At the ML-r2SCAN meta-GGA level, BaCa$_8$Y$_4$V$_{16}$Cu$_6$Te$_{12}$Se (P4/mmm, No. 123) shows a G-modulus of 35 GPa. At the ML-r2SCAN+rVV10 level, ordered Ga$_2$Se$_{2.5}$S$_{0.5}$ (Imma, No. 74) shows a G-modulus of 32 GPa.